- CrP2/InGaAs2(110) interface: ML-DFT-r2SCAN γ_int 1.3 J/m2
- K(110) on NbB(010): ML-r2SCAN+rVV10 (remark: this method failed a lab check) W_sep 0.9 J/m2
- c-BN(110)/Si(110) heterointerface: ML-r2SCAN+rVV10 with HSE06 band edges valence band discontinuity ΔE_v (positive if higher in the film) -2.5 eV
- Li9AlIn2P6 (Cmce): ML-DFT-r2SCAN shear modulus μ 36 GPa